Learned estimates of DFT results for possibly hypothetical materials (not simulated directly)

With ML-r2SCAN, we obtain for Rh₃CoAl₄Ta₂₄ [I4/mmm] a free-carrier plasma frequency of 2.96 eV.